A fitted model's guesses (not calculations):

CsSrAsO$_3$ [P2$_1$3] / ML-r²SCAN (remark: without LO-TO splitting) / ω$_{max}$(Γ) 780 cm^-1